# Values estimated by a neural network for known or invented materials (not simulated directly)

triclinic Am3 Cu3 Nb4 O19 [No. 2], Va_O (q = 0) defect; ML-r²SCAN; change of the net moment by a vacancy: 1.889 μB